formula; symmetry; method; highest longitudinal piezoelectric charge constant d [pC/N]
tetragonal GaInSeS6; No. 102; ML-DFT (r2SCAN); 4.9